Estimates for ideal, clean interfaces

Fm-3m Pt(111) on Pnma CaZrO3(100); ML-r2SCAN+rVV10 (remark: this method failed a lab check: work of separation); separation work 1.69 J m-2
Cr3C(001) grown on In(001); ML-r2SCAN+rVV10; separation work 2.99 J m-2
Pd2B(010) grown on W2C(101); ML-r2SCAN+rVV10; separation work 3.47 J m-2
NiSi(111) grown on LuPd(100); ML-r2SCAN+rVV10; separation work 3.61 J m-2
B13C2(0001) grown on VTc(111); ML-r2SCAN+rVV10; separation work 4.3 J m-2
SrPd5(10-10) grown on Ti3Se4(11-20); ML-r2SCAN+rVV10; separation work 1.66 J m-2
CoSb3(110) grown on PtO2(010); ML-r2SCAN+rVV10; separation work 2.68 J m-2
ZrTe2(0001) grown on PtSb(10-11); ML-r2SCAN+rVV10; separation work 0.9 J m-2